None of the values below was calculated or measured; each is a machine-learned estimate of what the named method would yield. Some random noise has been added.

Density functional theory with estimated r2SCAN puts the segregation energy (final minus initial energy as the dopant leaves the semiconductor interior for the best interface site) for PtSi (MnP type) on Ge(111) with an extra Pd atom between lattice sites at the interface (remark: an idealized interface) at -1.32 eV.
The binding energy (positive if they attract) (between neutral defects) for the nitrogen-fluorine pair (N_As–F_i) in CuAu-I ordered InGaAs2 (#115, compositionally ordered alloy), according to estimated HSE06, is 0.80 eV.
In estimated HSE06, the binding energy E_b (neutral defects, positive if bound) associated with the Re_Hf-Sc_Si associate in zircon-type hafnium orthosilicate is 1.8 eV.
Checked the estimated HSE06 Eb for neutral pair from neutral constituents (energy released on pairing) for the Ag-Si pair (Ag_{i}–Si_{Zn}) in ZnSe and got 0.3 eV.
Within estimated r2SCAN+rVV10, the relaxed work of separation (impurity left on the energetically preferred surface) for the CuPd(110)/GeO$_2$(110) (rutile structure) interface after the addition of a sheet density of 9.3e14 O atoms per cm² (remark: this method failed a lab check: a work of adhesion's change between two substrates) comes to 0.60 J/m^2.
In the estimated HSE06 description of the Li interstitial trapped by a vacancy decorated with three B on adjacent substitutional sites in Si (silicon), the trap binding energy (last interstitial only, all species neutral, positive if trapped) is 2.2 eV.
Estimated r2SCAN | a single As atom replacing Ge located at the Ge(001)/Sc$_3$Si$_5$ (AlB2 type with ordered vacancies) boundary (remark: an idealized interface) | minimum segregation energy (interface minus semiconductor interior, at the most favourable site) | -1.30 eV
Method: estimated HSE06; property: neutral binding energy (referenced to the two isolated neutral defects, positive if pairing is favoured); structure: the Co_Mo substitutional defect and an added Mo atom on top of the layer side by side in MoS$_2$ monolayer; value: 3.2 eV.
